Estimates, from a fitted model

Table. ML-estimated formation enthalpy [eV/atom].
U-Ga compound U2Ga3 | -0.39
U2GeH4S10 | -0.79
PoS2 | -0.05
Gd2.7Th0.3Fe5O12 (gadolinium thorium iron oxide) | -2.6
U5Sn3 | -0.29
Li-Th compound LiTh | 0.01
U2.1Ti0.9O6 (uranium titanium oxide) | -3.6
Th2Cr3Fe3N2O10 | -2.3